Neural-network predictions for materials that may not exist (not first-principles results)

| Compound | Space group | System | Functional | Remark | Result |
|---|---|---|---|---|---|
| In0.25Al0.5625Ga0.1875As0.5Sb0.5/InAs0.5625P0.1875Sb0.25 on GaSb(110) | - | - | ML-HSE06 + SOC | this method failed a lab check | Ev(In0.25Al0.5625Ga0.1875As0.5Sb0.5) - Ev(InAs0.5625P0.1875Sb0.25) 0.0 eV |
| CaMnO6Te2 | C2/c | - | ML-DFT-HSE06 | - | predicted energy band gap 3.6 eV |
| BaCaTe3Zn | Pnma | Ba vacancy diffusion, ion charge: 1, path: the easiest | ML-r2SCAN on a learned potential's paths | - | migration energy ΔEm 1.4 eV |
| CaSnO3–YxBi1−xScO3 (x = 0.5) heterointerface, strained to SrTiO3 (001) | - | - | an ML model of a dielectric-dependent hybrid + SOC | this method failed a lab check | Ec(Y0.5Bi0.5ScO3) - Ec(CaSnO3) 0.9 eV |